Surrogate-model predictions for possibly hypothetical materials (not simulated directly).

Calculations on Al1 Ca1 O1 P1 [Pmc2<sub>1</sub>] with ML-r²SCAN yield a hole effective mass m<sub>p</sub>* of 0.68 m0.
With ML-HSE06, we obtain for antisite Sn on the C sublattice (SnC) in C1 Sn1 [R3m] (remark: further charges may be stable) a transition level ε(+/0) measured from the VBM of 0.45 eV.
With ML-r²SCAN+rVV10 with HSE06 band edges, we obtain for the Pt (110)/MoSe<sub>2</sub> monolayer junction (remark: this method failed a lab check) an n-type Schottky barrier of 0.94 eV.
Calculations on Bi(0001) on SrMoO4(001) (scheelite structure) with ML-r²SCAN+rVV10 (remark: this method failed a lab check) yield a W<sub>sep</sub> of 0.30 J/m².
With ML-r²SCAN, we obtain for a (100)-oriented surface of Mn1 P2 Sn1 [I-42d] an ionization potential (IP) of 5.25 eV.
Calculations on Fe3 Ta1 V2 [P4/mmm] with ML-r²SCAN yield a Drude plasma frequency of 4.38 eV.
Calculations on Bi2 N1 Sb1 Sr6 [P2<sub>1</sub>/c] with ML-r²SCAN+rVV10 yield an electron effective mass m* of 0.165 m0.
With ML-r²SCAN, we obtain for Ho2ScAl3O9 [Cm] a heat of formation of -3.61 eV/atom.
Calculations on Cl9 Rb3 V2 [P6<sub>3</sub>/mmc] (absolute temperature 300 K) with ML-r²SCAN+U+rVV10 yield a k<sub>L</sub> (no isotope scattering) of 0.53 W/m·K.
With an ML model of the study of adsorption in HSE06 (starting from r²SCAN's structures), we obtain for the (02-21) surface of Cs2KNp3O12 [R-3m] a HSE06 adsorption energy of CO of -0.35 eV.
With ML-r²SCAN+rVV10, we obtain for CsNaLi6Si8O20 [C2/m] (remark: without LO-TO splitting) a highest-frequency Γ mode without LO–TO splitting of 1186 cm-1.
Calculations on SrSn0.75Ti0.25O3/PbTiO3 on Ba0.5Pb0.5TiO3(001) with an ML model of a dielectric-dependent hybrid with spin–orbit coupling (remark: this method failed a lab check) yield a conduction-band edge of PbTiO<sub>3</sub> above that of SrSn<sub>0.75</sub>Ti<sub>0.25</sub>O<sub>3</sub> of -1.36 eV.
Calculations on a (111)-oriented surface of K4 Si1 Te4 [P4<sub>2</sub>/n] (from the bulk band edges) with ML-HSE06 yield an ionization potential (IP) of 4.17 eV.
Calculations on a Si vacancy defect (VSi) in Hf1 S6 Si2 [Fdd2] with ML-r²SCAN+rVV10 with HSE06 band edges (remark: further charges may be stable) yield a transition level ε(0/−) measured from the VBM of 1.92 eV.
Calculations on TiN(001) on Y2Si2O7(110) (thortveitite structure) with ML-r²SCAN+rVV10 with HSE06 band edges yield an n-type Schottky barrier of 1.72 eV.
Calculations on a Si dopant on a P site (SiP) in Ag3 Ge3 P6 Sn2 [I-43m] with ML-r²SCAN with HSE06 band edges (remark: further charges may be stable) yield a transition level ε(0/−) measured from the VBM of 0.02 eV.
With ML-r²SCAN with HSE06 band edges, we obtain for a Ge vacancy defect (VGe) in Ge1 Rh1 Ta1 [F-43m] (remark: further charges may be stable) a transition level ε(0/−) measured from the VBM of 0.90 eV.
Calculations on Ca2PbH [P4/nmm] with ML-r²SCAN yield a Drude plasma frequency of 3.20 eV.
With ML-r²SCAN, we obtain for Ti alloyed with Sr (T = 900 K) a GB segregation free energy of -0.46 eV.
Calculations on amorphous Al<sub>2</sub>O<sub>3</sub> with a Re<sub>3</sub>Pb overlayer with ML-r²SCAN (remark: a learned potential made the glass) yield an ideal work of separation with unrelaxed surfaces of 0.22 J/m².
With ML-r²SCAN, we obtain for Co<sub>0.52</sub>P<sub>0.21</sub>Zr<sub>0.14</sub>Hf<sub>0.13</sub> amorphous alloy (remark: a learned potential made the glass; the modulus is about 15% above a fully relaxed glass's) a modulus of elasticity in tension of 157 GPa.
With ML-r²SCAN+rVV10, we obtain for Ce(001) on GaPO4(01−12) (berlinite structure) (remark: this method failed a lab check) a W<sub>sep</sub> of 2.34 J/m².
With ML-r²SCAN, we obtain for a (10-11)-oriented surface of Hf3 O1 Pa1 [R-3] a surface energy per unit area of 1.83 J/m².
With ML-HSE06 with spin–orbit coupling, we obtain for the Ge<sub>0.9375</sub>Sn<sub>0.0625</sub>/Si<sub>0.65625</sub>Ge<sub>0.34375</sub> heterojunction on Si<sub>0.75</sub>Ge<sub>0.25</sub>(001) (remark: this method failed a lab check) a conduction-band edge of Si<sub>0.65625</sub>Ge<sub>0.34375</sub> above that of Ge<sub>0.9375</sub>Sn<sub>0.0625</sub> of -0.23 eV.
With ML-r²SCAN, we obtain for Al1 Au2 Ca1 Ga1 [I-4m2] a heat of formation of -0.64 eV/atom.
With ML-r²SCAN, we obtain for TiCuMg2 [P4/mmm] a shear modulus μ of 42.8 GPa.
Calculations on O11 V2 Y4 [P2<sub>1</sub>/c] with ML-HSE06 with spin-orbit coupling where it matters yield an electron effective mass m* of 10.4 m0.
With ML-r²SCAN, we obtain for Be3 N4 W1 [Pnma] a hole effective mass m<sub>p</sub>* of 1.26 m0.
Calculations on a-Si<sub>0.72</sub>Al<sub>0.22</sub>La<sub>0.06</sub>O<sub>1.86</sub> with ML-r²SCAN (remark: a learned potential made the glass) yield an energy of formation per atom of -3.00 eV/atom.
Calculations on NbReNi4AgC2 [Cmcm] with ML-r²SCAN+rVV10 yield a heat of formation of -0.05 eV/atom.
With ML-r²SCAN, we obtain for ordered Mg<sub>1.5</sub>Zn<sub>1.5</sub>As<sub>2</sub> [Cm] an electron effective mass m* of 0.160 m0.
With ML-r²SCAN, we obtain for Hf4ZrTiPb2O16 [I-4m2] (at 300 K) a k<sub>L</sub> (no isotope scattering) of 2.18 W/m·K.